Predictions of a model fitted to DFT for possibly hypothetical materials.

[ML-r²SCAN] SrRuGa3 in Cmcm, (001) surface: vacuum work function = 3.4 eV
[an ML model of the study of a defect (r²SCAN, against HSE06's band edges, with one trapped carrier's self-interaction removed)] LiRbCl₂ in #129, Li-site vacancy (remark: further charges may be stable): defect formation energy E_f (EF at midgap, most favorable chemical potentials) = -0.4 eV
[ML-r²SCAN] Sn₂ZnMg in #123: modulus of elasticity in shear = 9 GPa
[ML-r²SCAN] Zn₂CdMgP₄ (001) surface in #4: valence band maximum below the vacuum level = 4.6 eV
[ML-r²SCAN+rVV10] amorphous Ga93Hf7 oxide (remark: a learned potential made the glass): dens. = 5.6 g/cm3
[ML-DD-RSH-CAM] Sc₃YO₆ in #206, La at the Y position (remark: further charges may be stable): (0/-) charge transition level above the VBM = 6.2 eV
[ML-r²SCAN] NpCeBa₂O₆ (111) surface in #225: E_surf = 0.9 J/m²
[ML-r²SCAN+rVV10] NaLiS2 in P21/c: incompressibility = 33 GPa
[an ML model of a dielectric-dependent hybrid+SOC] La0.5Y0.5Al0.75Sc0.25O3/K0.5Na0.5Nb0.5Sb0.5O3 on KNbO3(001) (remark: this method failed a lab check): conduction-band edge of the second layer above that of the first layer = -2.3 eV
[ML-r²SCAN] Nb₂Hf₄Sb₃C₄ (0001) surface in #194: vacuum work function = 4.9 eV
[ML-r²SCAN+rVV10] YB₆(111) deposited on InSbS₃(001) (remark: this method failed a lab check): work of separation W_sep = 0.5 J/m²
[ML-r²SCAN+rVV10] Ir₃Si(101) deposited on Cu(110), lattice match 2 (remark: this method failed a lab check): work of separation W_sep = 3.9 J/m²